Neural-network predictions for known or invented materials (not simulated directly):

tetragonal Ga2AgIrRh2Au3 [P-4m2, No. 115] by ML-r2SCAN => mean acoustic wave velocity 1.94 km s⁻¹